These calculated values have been blurred a little, so none is exact

According to approximate HSE, a complex of an arsenic-on-boron antisite and an arsenic-on-boron antisite in cubic AsB has a binding energy (positive if they attract) (As_B(+1) + As_B(+1) → As_B–As_B(+2)) of -0.07 eV.
At the approximate HSE level, a complex of a substitutional gallium dopant and a silicon vacancy in c-Si (remark: at or just beyond a band edge in HSE06) shows a transition level above valence band (-1/-2) of 0.98 eV.